All values below are estimates from a machine-learned model of what the named method would give, not calculations or measurements. Some random noise has been added.

Surrogate HSE06 Eb (neutral pair from neutral constituents, energy released on pairing) for B on Sn's site next to interstitial Fe in alpha-SnO (P4/nmm): 0.1 eV.
For a dopant-vacancy complex of composition SnBi2V in diamond cubic silicon, surrogate HSE06 gives the cluster binding energy (isolated neutral vacancy and dopants minus the neutral cluster) as 4.5 eV.
In surrogate HSE06, the binding energy of the added interstitial associated with interstitial Na bound to the vacancy-centred In4V cluster in α-Ge (remark: all defects neutral) is 1.1 eV.
Going by surrogate HSE06, the attachment energy (one extra neutral interstitial joining a neutral cluster, positive if bound) for elemental silicon containing interstitial Ru attached to a cluster of three Sn substituted next to a vacancy should be 2.4 eV.
We report the surrogate HSE06 capture energy (drop in energy on adding one neutral interstitial to the neutral cluster) for the W_i defect added to a vacancy with one C on neighbouring lattice sites in diamond cubic Si (Fd-3m) as about 4.2 eV.
We consider Ta on Hf's site next to interstitial Mn in HfZrO4 (Pc, an ordered alloy), for which the surrogate HSE06 binding energy of the complex (> 0 is attractive) for neutral defects is 1.1 eV.
For the defect in diamond cubic Si (Fd-3m) made by adding an interstitial Pt atom to the Bi3V cluster (remark: all defects neutral), the surrogate HSE06 interstitial trapping energy is 1.10 eV.
Property: binding energy (positive if they attract) (between neutral defects); system: Zr on Si's site next to interstitial Zr in diamond cubic Si (Fd-3m); surrogate HSE06 value: about 1.3 eV.
With the surrogate HSE06 functional, the interstitial-to-cluster binding energy for the defect in germanium made by adding the Mn interstitial to the dopant-decorated vacancy S4V (remark: all defects neutral) works out to 1.9 eV.
Turning to Ni(111) on corundum-structured Al2O3(11-20) with 0.43 ML of H between them (remark: this method failed a lab check: a work of adhesion's change between two substrates), the surrogate r²SCAN+rVV10 interfacial work of separation (both surfaces relaxed, impurity retained by the one that binds it more strongly) amounts to about 0.9 J m-2.
The entry for interstitial Sc at the plane of contact between YSe and Si(100) (remark: an idealized interface) records the surrogate r²SCAN segregation energy (best interface site versus semiconductor bulk, negative values favour pile-up) as -1.77 eV.
With exchange and correlation described by surrogate r²SCAN, the segregation energy (negative when the best interface site is more stable than a site inside the semiconductor) for Zn on SiGe(110) with B substituting for Si at the interface (remark: an idealized interface) is about -0.25 eV.
Result for Sn(100) deposited over an amount of S equivalent to 0.50 ML on ZnWO4(010) (remark: not checked against measurements), surrogate r²SCAN level, impurity-modified work of separation: 0.03 J m-2.
The table lists the surrogate HSE06 association energy (energy cost of separating the pair) for neutral pair from neutral constituents for interstitial Mo next to interstitial Pd in diamond cubic Si (Fd-3m) as 0.9 eV.
System: the Pd(111)/MgAl2O4(001) junction incorporating 3.8 N atoms per square nanometre (remark: not checked against measurements); functional: surrogate r²SCAN; work of separation (relaxed, with the impurity staying on whichever surface gives the lower energy): 0.3 J m-2.
The entry for the (H_Si–Sb_Ge) defect complex in zinc-blende SiGe (F-43m, an ordered alloy) records the surrogate HSE06 pair binding energy (positive if bound) for neutral pair from neutral constituents as 1.64 eV.
The surrogate r²SCAN prediction for the interfacial segregation energy of B at a site normally held by Si sitting between the CuSe2 film and the Si(100) surface (remark: an idealized interface) is -0.9 eV.
Surrogate r²SCAN | polar orthorhombic hafnia-structured ZrO2(210) covered first with 6.9e14 atoms/cm² of P and then with Na(110) (remark: not checked against measurements) | work of adhesion (energy per area to part the interface into relaxed surfaces, leaving the impurity where the energy is lower) | 1.23 J m-2
